| Compound | Symmetry | Case | Theory | Remark | Result |
|---|---|---|---|---|---|
| tetragonal MnGaRe | I4mm | - | ML-r2SCAN | - | shear modulus G 95 GPa |
| Rb2SrCdI6 | P21/c | (11-2) surface | ML-r2SCAN+rVV10 | - | ionisation energy 6.20 eV |
| rhombohedral Gd₆WO₁₂ | R3̄ | neutral tungsten monovacancy, W-rich conditions | ML-r2SCAN | - | formation energy E_f 15.85 eV |
| InSb₀.₅As₀.₅–In₀.₉₃₇₅Al₀.₀₆₂₅As₀.₈₁₂₅Sb₀.₁₈₇₅ heterointerface on a (001) GaSb substrate | - | - | ML-HSE06 with spin–orbit coupling | this method failed a lab check | valence band discontinuity ΔEv (positive if higher in InAs₀.₅Sb₀.₅) 0.33 eV |
| triclinic La₈PtUTa₆O₃₂ | P1 | - | ML-r2SCAN | - | compression modulus 143 GPa |
| monoclinic CuMg₂(TaO₄)₂(010) surface | Pc | from the bulk band edges | ML-r2SCAN | - | ionisation energy 6.57 eV |
| monoclinic C₁₃H₁₃BrN₂O₂ | P2₁ | - | ML-r2SCAN+rVV10 | - | average electron effective mass 6.8 m_0 |
| orthorhombic CuZnGaS₃ | C222₁ | substitutional chlorine impurity at the sulfur site | an ML model of the study of a defect (r2SCAN, against HSE06's band edges, with one trapped carrier's self-interaction removed) | further charges may be stable | energy of formation of the defect with the Fermi energy at the gap centre, in the growth limit that favours it 0.91 eV |
| rhombohedral Y₂SbTe | R3̄m | - | ML-PBEsol | - | compression modulus 66 GPa |
| monoclinic KAgBi₂O₄ | C2 | - | ML-r2SCAN+rVV10 | - | predicted energy gap 1.54 eV |
| Pt (111)/Sr₂TiO₄ (001) | - | - | ML-r2SCAN+rVV10 with HSE06 band edges | this method failed a lab check | n-type Schottky barrier height 0.93 eV |
| Pr4PdHg | F-43m | Pr and Pd on each other's sites, charge: 0 | ML-r2SCAN+rVV10 | - | energy cost of swapping two nearby atoms 2.25 eV |
| WSi2 on ZnO(0001) | - | - | ML-r2SCAN | - | interfacial energy σ -0.26 J/m2 |
| Fm-3m CaSe(100) on I4/mmm Ba2HfS4(001) | - | - | ML-r2SCAN+rVV10 | this method failed a lab check | work of separation per unit area 0.55 J/m2 |
| triclinic LiCaMnSnCl₇ | P1̄ | - | ML-HSE06 | - | predicted energy gap 4.22 eV |
| monoclinic La₈Al₆Co₅IrAu₃ | Pm | - | ML-r2SCAN | - | shear modulus G 26.8 GPa |
| monoclinic Ca₄LaO(BO₃)₃ | Cm | substitutional nitrogen impurity at the oxygen site | ML-HSE06 | further charges may be stable | transition level ε(0/−) measured from the VBM 2.54 eV |
| Fe3Rh | Cmme | - | ML-r2SCAN | - | plasma frequency 5.36 eV |
| hexagonal Sb₄Fe₃(0001) surface | P6/mmm | - | an ML model of the study of adsorption in HSE06 (starting from r2SCAN's structures) | - | HSE06-calculated oxygen adsorption energy ΔE_O 0.90 eV |
| largely disordered SrZr on amorphous ZrO2 | - | - | ML-r2SCAN | a learned potential made the glass | W_sep (unrelaxed) 3.89 J/m2 |
| orthorhombic MgAgIn | Cmcm | - | ML-r2SCAN | - | predicted energy gap 0.00 eV |
| amorphous Ge22As4S62Te12 | - | - | ML-r2SCAN+rVV10 | a learned potential made the glass | formation energy -0.16 eV per atom |
| Na₂O (111) (antifluorite type) with a TiN (001) overlayer | - | - | ML-r2SCAN+rVV10 | this method failed a lab check | interface separation energy 0.62 J/m2 |
| Ga8Fe7CoGe4 | P1 | - | ML-HSE06 | - | predicted energy gap 0.00 eV |